Estimated by a model fitted to DFT

* Pt(100) (Fm-3m)/ZnAl2O4(110) (Fd-3m) interface: ML-r²SCAN+rVV10 (remark: this method failed a lab check: work of separation) W_sep 1.57 J/m^2
* NaMgAs(101) (P4/nmm)/CaSe(100) (Fm-3m) interface: ML-r²SCAN+rVV10 W_sep 0.87 J/m^2
* Fm-3m NdSe(100) on Cmcm TaB(001): ML-r²SCAN+rVV10 W_sep 2.43 J/m^2
* Ti5Si4(001) (P4_12_12)/Rb2S(111) (Fm-3m) interface: ML-r²SCAN+rVV10 (remark: this method failed a lab check: work of separation) W_sep 0.92 J/m^2
* HfSi2(010) (Cmcm)/NiGe(001) (Pnma) interface: ML-r²SCAN+rVV10 W_sep 2.98 J/m^2
* I41/amd MoB(001) on Immm K2PtS2(001): ML-r²SCAN+rVV10 (remark: this method failed a lab check: work of separation) W_sep 0.5 J/m^2
* TaB2(10-12) (P6/mmm)/TiB2(10-12) (P6/mmm) interface: ML-r²SCAN+rVV10 W_sep 7.23 J/m^2
* HoTl(100) (Pm-3m)/Ti5Se4(110) (I4/m) interface: ML-r²SCAN+rVV10 W_sep 1.82 J/m^2
* SrAu2O4(110) (I4_1/a)/PbSe(111) (Fm-3m) interface: ML-r²SCAN+rVV10 W_sep 1.39 J/m^2
* CoAl2O4(100) (Fd-3m)/PbTiO3(100) (P4mm) interface: ML-r²SCAN+rVV10 W_sep 2.23 J/m^2
* Ba3SnO(110) (Pm-3m)/SnWO4(010) (Pnna) interface: ML-r²SCAN+rVV10 (remark: this method failed a lab check: work of separation) W_sep 1.35 J/m^2
* HfH2(101) (I4/mmm)/LiCl(100) (Fm-3m) interface: ML-r²SCAN+rVV10 (remark: this method failed a lab check: work of separation) W_sep 0.33 J/m^2
* CaTiO3(001) (Pnma)/InGaSb2(100) (P-4m2) [zincblende (110)] interface: ML-r²SCAN+rVV10 W_sep 0.53 J/m^2
* I4/mmm TaNi2(110) on Fm-3m KF(100): ML-r²SCAN+rVV10 (remark: this method failed a lab check: work of separation) W_sep 0.82 J/m^2
* LiF(110)–Cr(110) interface: ML-r²SCAN+rVV10 (remark: this method failed a lab check: a work of adhesion's change between two substrates) W_sep 0.93 J/m^2
* ZrSi2(010) (Cmcm)/VRh3(100) (Pm-3m) interface: ML-r²SCAN+rVV10 W_sep 6.22 J/m^2